Learned estimates of DFT results for possibly hypothetical materials:

With ML-DFT-HSE06, we obtain for Zn4Co3PF20 (Cm) an estimated E<sub>g</sub> of 2.70 eV. With ML-DFT-r2SCAN, we obtain for KSrCoRuO<sub>6</sub> (Pmmm, #47) a rigidity modulus of 82 GPa. With ML-DFT-r2SCAN, we obtain for Sb in dilute solid solution in β-wolfram an impurity solution energy relative to its pure element of 1.92 eV. Calculations on Ca2CdGe3(PO4)6 (C2/c) with ML-r2SCANh yield an estimated E<sub>g</sub> of 5.78 eV.